Machine-learning estimates, not calculations

Compound	Method	Remark	Result
fluorite-type NiSi<sub>2</sub>(111) on hexagonal V<sub>2</sub>AlC(0001)	estimated r2SCAN+rVV10	-	ideal work of separation (W<sub>sep</sub>) 4 J/m^2
tetragonal TaAs(101) on cubic MgSe<sub>2</sub>(100)	estimated r2SCAN+rVV10	this method failed a lab check: work of separation	ideal work of separation (W<sub>sep</sub>) 1.8 J/m^2
tetragonal AlGaAs<sub>2</sub>(112) [zincblende (110)] on orthorhombic NiFe<sub>2</sub>O<sub>4</sub>(100) [spinel (110)]	estimated r2SCAN+rVV10	-	ideal work of separation (W<sub>sep</sub>) 1.7 J/m^2
tetragonal TaP(103) on monoclinic BiO<sub>2</sub>(111)	estimated r2SCAN+rVV10	this method failed a lab check: work of separation	ideal work of separation (W<sub>sep</sub>) 3.1 J/m^2
tetragonal TaAs(001) on monoclinic TaS<sub>3</sub>(10-2)	estimated r2SCAN+rVV10	-	ideal work of separation (W<sub>sep</sub>) 2.9 J/m^2
cubic NiMnSb(110) on CsCl-type LiTl(110)	estimated r2SCAN+rVV10	-	ideal work of separation (W<sub>sep</sub>) 1.6 J/m^2
cubic SrHg(100) on WC-type MoP(10-10)	estimated r2SCAN+rVV10	-	ideal work of separation (W<sub>sep</sub>) 2.4 J/m^2
hexagonal Tb(0001) on cubic PrN(100)	estimated r2SCAN+rVV10	this method failed a lab check: work of separation	ideal work of separation (W<sub>sep</sub>) 2.1 J/m^2
Hf(0001)/Zr-terminated orthorhombic perovskite-structured CaZrO<sub>3</sub>(010)	estimated r2SCAN+rVV10	this method failed a lab check: a work of adhesion's change between two substrates	separation work 2.2 J/m^2
trigonal PtSe<sub>2</sub>(0001) on antifluorite K<sub>2</sub>Te(111)	estimated r2SCAN+rVV10	this method failed a lab check: work of separation	ideal work of separation (W<sub>sep</sub>) 0.3 J/m^2
Fm-3m NdTe(100) on Fd-3m LaRu2(111)	estimated r2SCAN+rVV10	-	ideal work of separation (W<sub>sep</sub>) 1.9 J/m^2
β′-NbRu(111) on M'-GdTaO<sub>4</sub>(001)	estimated r2SCAN+rVV10	this method failed a lab check: work of separation	ideal work of separation (W<sub>sep</sub>) 2.3 J/m^2
cubic KHgF<sub>3</sub>(110) on tetragonal CuGaSe<sub>2</sub>(110)	estimated r2SCAN+rVV10	-	ideal work of separation (W<sub>sep</sub>) 1.1 J/m^2
Pm-3m NdB6(111) on Fm-3m Al(111)	estimated r2SCAN+rVV10	-	ideal work of separation (W<sub>sep</sub>) 1.6 J/m^2
I4/mmm Pt2Si(100) on P-3m1 Ti2O(0001)	estimated r2SCAN+rVV10	-	ideal work of separation (W<sub>sep</sub>) 4.8 J/m^2
tetragonal MgF<sub>2</sub>(110) on orthorhombic BaPbO<sub>3</sub>(121)	estimated r2SCAN+rVV10	-	ideal work of separation (W<sub>sep</sub>) 0.8 J/m^2